hexagonal Hf₆MnAs₂ (#189) | ML-r²SCAN | interband ε2 at 1.25 eV 32.7
orthorhombic LaYIrGe₂ (#19) | ML-r²SCAN | interband ε2 at 1.25 eV 20.5
orthorhombic Co₉NiBiSe₆S₇ (#30) | ML-r²SCAN | interband ε2 at 1.25 eV 21.4
monoclinic Sr₂GeZnN (#11) | ML-r²SCAN | interband ε2 at 1.25 eV 5.23
hexagonal CaMgRu (#189) | ML-r²SCAN | interband ε2 at 1.25 eV 31.9
Ba2Cu2Al (Immm) | ML-r²SCAN | interband ε2 at 1.25 eV 24.3
tetragonal Sr₂PdPt₃Sn₄ (#115) | ML-r²SCAN | interband ε2 at 1.25 eV 26.9
Zr2Rh4In3 (C2/m) | ML-r²SCAN | interband ε2 at 1.25 eV 25.3
hexagonal Co₃SiPdPt₂ (#194) | ML-r²SCAN | interband ε2 at 1.25 eV 38.3
monoclinic Ba₉SrZn₁₂Ga₁₂Au (#7) | ML-r²SCAN | interband ε2 at 1.25 eV 27.7
W3NbCo2 (Fmm2) | ML-r²SCAN | interband ε2 at 1.25 eV 43.6
Ti3V3Rh10 (F222) | ML-r²SCAN | interband ε2 at 1.25 eV 47.5
ScIrAl (P3m1) | ML-r²SCAN | interband ε2 at 1.25 eV 21.4
monoclinic Ca₅In₄ (#12) | ML-r²SCAN | interband ε2 at 1.25 eV 26.6
orthorhombic ZrNiZn₂ (#63) | ML-r²SCAN | interband ε2 at 1.25 eV 25.2
tetragonal SrAg₆Ge₂ (#123) | ML-r²SCAN | interband ε2 at 1.25 eV 22.3
triclinic Ba₆Ag₅Sn (#1) | ML-r²SCAN | interband ε2 at 1.25 eV 20.1
SrMgPd2Co (I-4m2) | ML-r²SCAN | interband ε2 at 1.25 eV 27.2
tetragonal Ba₂CuAg₅B₂ (#127) | ML-r²SCAN | interband ε2 at 1.25 eV 18.7
tetragonal Mn₂WPd₉ (#123) | ML-r²SCAN | interband ε2 at 1.25 eV 46.0
rhombohedral Sc₈Mn₃Ni₃Pd₄ (#166) | ML-r²SCAN | interband ε2 at 1.25 eV 24.6
USb (Cmcm) | ML-r²SCAN+rVV10 | interband ε2 at 1.25 eV 14.5
Sr2Ag4GaCu3 (P-4m2) | ML-r²SCAN | interband ε2 at 1.25 eV 25.3
CaAuSn (P-62m) | ML-r²SCAN | interband ε2 at 1.25 eV 31.9
trigonal SrGa₂H₂ (#164) | ML-r²SCAN | interband ε2 at 1.25 eV 5.66
orthorhombic CoRh₂Pt (#74) | ML-r²SCAN | interband ε2 at 1.25 eV 51.3
orthorhombic Sc₅Sb₆Zn (#71) | ML-r²SCAN | interband ε2 at 1.25 eV 20.9
trigonal Ba₇YCo₁₆Sn₂Bi₂₁ (#156) | ML-r²SCAN | interband ε2 at 1.25 eV 21.4
tetragonal La₅Mg₄Ga (#123) | ML-r²SCAN | interband ε2 at 1.25 eV 33.8
monoclinic Y₆Si₂AsSe₃ (#12) | ML-r²SCAN+rVV10 | interband ε2 at 1.25 eV 7.6
K2Au3Te3 (P-62m) | ML-r²SCAN | interband ε2 at 1.25 eV 2.06
tetragonal LaAu₆Hf (#123) | ML-r²SCAN | interband ε2 at 1.25 eV 29.2